Surrogate-model predictions

Task: estimate the surrogate r²SCAN+rVV10 result for NbSb₂(10-1) deposited on Mo₃Si(110).
Answer: ideal work of separation (W_sep) 3.23 J/m^2

Q: What does surrogate r²SCAN+rVV10 give for Lu(10-10) deposited on SrNbO₃(010)?
A: The ideal work of separation (W_sep) is 2.4 J/m^2.

Q: What does surrogate r²SCAN+rVV10 give for CaWO₄(112) deposited on K₂PtS₂(001)?
A: The ideal work of separation (W_sep) is 0.36 J/m^2.

Q: What does surrogate r²SCAN+rVV10 give for NiPS₃(001) deposited on CaPdF₆(01-12)?
A: The ideal work of separation (W_sep) is 0.33 J/m^2.

Q: What does surrogate r²SCAN+rVV10 give for ScPt₃(100) deposited on KTbS₂(10-14) (remark: this method failed a lab check: work of separation)?
A: The ideal work of separation (W_sep) is 1.57 J/m^2.

Q: What does surrogate r²SCAN+rVV10 give for Ba₂ZnN₂(001) deposited on tetragonal BaTiO₃(100)?
A: The ideal work of separation (W_sep) is 3.11 J/m^2.

Task: estimate the surrogate r²SCAN+rVV10 result for I4/m Ti5Se4(100) on Pbcn W2C(010).
Answer: ideal work of separation (W_sep) 2.47 J/m^2

Q: What does surrogate r²SCAN+rVV10 give for Ac(111) deposited on Au(111)?
A: The ideal work of separation (W_sep) is 2.75 J/m^2.

Q: What does surrogate r²SCAN+rVV10 give for CoSn₂(110) deposited on CuGaS₂(103) (remark: this method failed a lab check: work of separation)?
A: The ideal work of separation (W_sep) is 1.21 J/m^2.

Task: estimate the surrogate r²SCAN+rVV10 result for Pm-3m SmRh(100) on P6422 TaSi2(0001).
Answer: ideal work of separation (W_sep) 4.36 J/m^2

Task: estimate the surrogate r²SCAN+rVV10 result for Pm-3m TaIr3(100) on P4/mbm Mo3B2(100).
Answer: ideal work of separation (W_sep) 5.73 J/m^2

Task: estimate the surrogate r²SCAN+rVV10 result for Pa-3 CuS2(110) on Fm-3m KH(100) (remark: this method failed a lab check: work of separation).
Answer: ideal work of separation (W_sep) 0.94 J/m^2

Task: estimate the surrogate r²SCAN+rVV10 result for TlI(111) deposited on PbS(100).
Answer: ideal work of separation (W_sep) 0.38 J/m^2

Q: What does surrogate r²SCAN+rVV10 give for Pm-3m ErMg(110) on P42/mnm MoO2(100)?
A: The ideal work of separation (W_sep) is 3.67 J/m^2.

Q: What does surrogate r²SCAN+rVV10 give for NbAs(001) deposited on Ir(111)?
A: The ideal work of separation (W_sep) is 5.88 J/m^2.

Q: What does surrogate r²SCAN+rVV10 give for BaSO₄(100) with a Ca(111) overlayer (remark: this method failed a lab check: a work of adhesion's change between two substrates)?
A: The separation work is 1.03 J/m^2.

Task: estimate the surrogate r²SCAN+rVV10 result for MoSe₂(0001) deposited on BiOCl(001).
Answer: ideal work of separation (W_sep) 0.26 J/m^2

Task: estimate the surrogate r²SCAN+rVV10 result for I41md NbP(101) on P-3m1 SrMg2As2(0001) (remark: this method failed a lab check: work of separation).
Answer: ideal work of separation (W_sep) 1.24 J/m^2

Task: estimate the surrogate r²SCAN+rVV10 result for TmMg(100) deposited on FeP₂(010) (remark: this method failed a lab check: work of separation).
Answer: ideal work of separation (W_sep) 3.3 J/m^2

Task: estimate the surrogate r²SCAN+rVV10 result for cubic ZnS(110) deposited on Ag₂O(110).
Answer: ideal work of separation (W_sep) 1.14 J/m^2

Q: What does surrogate r²SCAN+rVV10 give for C2/m TaSb2(001) on P-4m2 Si3Ge(210) [diamond structure (310)] (remark: this method failed a lab check: work of separation)?
A: The ideal work of separation (W_sep) is 2.65 J/m^2.

Task: estimate the surrogate r²SCAN+rVV10 result for Pm-3m SrTl(110) on I41/amd CaCrO4(101) (remark: this method failed a lab check: work of separation).
Answer: ideal work of separation (W_sep) 1.69 J/m^2

Q: What does surrogate r²SCAN+rVV10 give for P42/nmc Nb4O5(201) on P-3m1 La2O3(0001) (remark: this method failed a lab check: work of separation)?
A: The ideal work of separation (W_sep) is 1.54 J/m^2.

Task: estimate the surrogate r²SCAN+rVV10 result for Pnma CoB(001) on R-3 MnTiO3(0001) (remark: this method failed a lab check: work of separation).
Answer: ideal work of separation (W_sep) 1.73 J/m^2